Estimates only: a machine-learned model predicted what each named method would give, and no value below is a calculation or measurement. Some random noise has been added.

Note that the ML-predicted DFT-r2SCAN segregation energy per dopant atom for Zn at an interstitial site at the buried interface of ScRu-covered Ge(100) (remark: an idealized interface) is -2.9 eV.
Within ML-predicted DFT-HSE06, the sequential binding energy (energy with which the preformed neutral cluster holds one further neutral interstitial) for a complex of one vacancy and one Si on adjoining lattice sites in α-Ge with an extra Cr atom between lattice sites attached comes to about 3.2 eV.
Using ML-predicted DFT-HSE06, we find that the total complex binding energy (summed formation energies of the neutral constituents minus that of the neutral cluster) for a vacancy decorated with two Sn and two Bi on adjacent substitutional sites in diamond cubic silicon is 5.02 eV.
Method: ML-predicted DFT-r2SCAN; property: work of separation (relaxed, with the impurity staying on whichever surface gives the lower energy); structure: an interface holding 2.0 atoms of S per square nanometre between AgMg(110) and GaN(10-10) (wurtzite type) (remark: not checked against measurements); value: 0.88 J m⁻².
